Machine-learning estimates, not calculations

| Crystal | Theory | Remark | Work of separation [J/m^2] |
|---|---|---|---|
| CoAl(110) on RuSi(110) (caesium chloride structure) | ML-predicted r²SCAN+rVV10 | this method has passed no lab check, and failed one on pairs that react | 4.22 |
| PtSi(111) (MnP type)–Ir(001) interface | ML-predicted r²SCAN+rVV10 | this method has passed no lab check, and failed one on pairs that react | 4.23 |
| film of β-Mn-type Mo3Al2C(100) on tetragonal Ti5Si4(001) | ML-predicted r²SCAN+rVV10 | - | 4.94 |
| film of cubic LaMg2(110) on fcc Rh(110) | ML-predicted r²SCAN+rVV10 | - | 4.15 |
| film of orthorhombic W2C(101) on rhombohedral Bi(0001) | ML-predicted r²SCAN+rVV10 | - | 2.24 |
| film of hexagonal Pd2Si(10-10) on bcc Cr(111) | ML-predicted r²SCAN+rVV10 | - | 3.78 |
| Fm-3m Rb2Se(110) on Pnnm PtO2(010) | ML-predicted r²SCAN+rVV10 | - | 1.14 |
| film of tetragonal Mn2Au(110) on tetragonal Ta3B2(100) | ML-predicted r²SCAN+rVV10 | - | 3.54 |
| I4/mcm Mo2B(101) on Fm-3m Ca(100) | ML-predicted r²SCAN+rVV10 | - | 2.2 |
| film of orthorhombic antiperovskite Sr3SiO(001) on tetragonal AlInAs2(112) [zincblende (110)] | ML-predicted r²SCAN+rVV10 | - | 1.22 |
| film of NaCl-type ThSe(100) on L21 Co2FeAl(100) | ML-predicted r²SCAN+rVV10 | - | 3.44 |
| film of orthorhombic Ag3Sn(001) on hexagonal TiB2(10-12) | ML-predicted r²SCAN+rVV10 | - | 2.36 |